Surrogate-model predictions

surrogate r2SCAN+rVV10 predicts that cubic NbN(100)/Ca4As2O(001) (remark: this method failed a lab check: work of separation) has a work of separation of 1.09 J m-2.
surrogate r2SCAN+rVV10 gives P63/mmc Re(0001) on Pnma Nb2C(100) a work of separation of 3.96 J m-2.
surrogate r2SCAN+rVV10 predicts that P63/mmc NiSb(0001) on P-3m1 La2O3(01-11) (remark: this method failed a lab check: work of separation) has a work of separation of 1.86 J m-2.
surrogate r2SCAN+rVV10 predicts that a film of AgMg(110) on ZnF2(100) (remark: this method has passed no lab check, and failed one on pairs that react) has a work of separation of 1.13 J m-2.
surrogate r2SCAN+rVV10 predicts that Ti3InN(110)/CuAl(001) has a work of separation of 3.7 J m-2.
surrogate r2SCAN+rVV10 gives ScAl3(111)/Ag3Sn(100) a work of separation of 2.18 J m-2.
surrogate r2SCAN+rVV10 gives Pm-3m NbO(100) on Fd-3m Ge(110) (remark: this method failed a lab check: work of separation) a work of separation of 3 J m-2.
surrogate r2SCAN+rVV10 gives SrGa4(101)/Ba2ZrO4(001) (remark: this method failed a lab check: work of separation) a work of separation of 0.99 J m-2.
surrogate r2SCAN+rVV10 gives a film of Ir(001) on Pd2Si(11−21) (remark: this method has passed no lab check, and failed one on pairs that react) a work of separation of 4.33 J m-2.
surrogate r2SCAN+rVV10 predicts that TaB2(0001)/Hf5Al3N(10-11) has a work of separation of 4 J m-2.
surrogate r2SCAN+rVV10 gives AgInS2(110)/InSe(0001) [P6_3/mmc] a work of separation of 0.22 J m-2.
surrogate r2SCAN+rVV10 predicts that Pd7Se2(001)/PbSb2O6(10-12) (remark: this method failed a lab check: work of separation) has a work of separation of 1.19 J m-2.
surrogate r2SCAN+rVV10 predicts that NiAs(10-11)/W2C(101) has a work of separation of 3.65 J m-2.
surrogate r2SCAN+rVV10 gives R-3 BaSnF6(11-20) on P21/c PrCuS2(001) a work of separation of 0.59 J m-2.
surrogate r2SCAN+rVV10 predicts that Ag(110)/Bi2O3(10-1) (remark: this method failed a lab check: work of separation) has a work of separation of 0.6 J m-2.
surrogate r2SCAN+rVV10 gives Na(111)/Pb(111) a work of separation of 0.74 J m-2.
surrogate r2SCAN+rVV10 gives MoP(10-11)/monoclinic Ga2O3(100) (remark: this method failed a lab check: work of separation) a work of separation of 1.16 J m-2.
surrogate r2SCAN+rVV10 gives Zr5Ge3(10-10)/LaGaO3(100) (remark: this method failed a lab check: work of separation) a work of separation of 3.08 J m-2.
surrogate r2SCAN+rVV10 gives TaAs(001)/Cu3NbSe4(100) (remark: this method failed a lab check: work of separation) a work of separation of 0.56 J m-2.
surrogate r2SCAN+rVV10 predicts that Bi(01-12)/Ni3P(110) has a work of separation of 1.51 J m-2.
surrogate r2SCAN+rVV10 gives TmIn3(111)/K2S3(110) (remark: this method failed a lab check: work of separation) a work of separation of 0.62 J m-2.
surrogate r2SCAN+rVV10 predicts that ZrTe3(10-1)/Al(110) has a work of separation of 1.07 J m-2.
surrogate r2SCAN+rVV10 gives Ce(111) on LiF(110) (rock salt structure) (remark: this method failed a lab check: a work of adhesion's change between two substrates) a work of separation of 0.77 J m-2.
surrogate r2SCAN+rVV10 gives cubic CuI(110)/PrN(100) a work of separation of 0.4 J m-2.